At the ML-r2SCAN level, Co2AlO6 (space group P42/mnm, No. 136) shows a saturation magnetization of 0.198 T.
At the ML-HSE06 level, a (100)-oriented surface of Ca8Te7S (space group F-43m, No. 216) (from the bulk band edges) shows an E_vac − E_CBM of 2.18 eV.
According to ML-r2SCAN, Ba2SrAl6O12 (space group P1, No. 1) has a splitting between the lowest and second-lowest conduction bands of 1.51 eV.
At the ML-r2SCAN+rVV10 level, Ca4Cd8HgTeSe12 (space group C2/c, No. 15) (at 300 kelvin) shows a lattice thermal diffusivity of 0.47 mm²/s.